Machine-learning estimates, not calculations

formula, case, functional, remark, result
monoclinic HfO2, single Sc atom replacing Hf in the first coordination shell of interstitial Cr, surrogate HSE06, shallow levels aren't counted, 0/-1 thermodynamic level (from VBM) 4.06 eV
4H-SiC, C on Si's site next to Zn on C's site, surrogate HSE06, shallow levels aren't counted, transition level above valence band (-1/-2) 2.14 eV
beta-Ga2O3, Li_Ga-P_Ga pair, surrogate HSE06, shallow levels aren't counted, E(+1/0) − E_VBM 1.04 eV
"Hf0.5Zr0.5O2 in hafnia's polar orthorhombic form, with Hf and Zr in alternate (001) planes", Na interstitial next to the Hf monovacancy, ML-estimated HSE06, shallow levels aren't counted, transition level above valence band (+1/0) 1.36 eV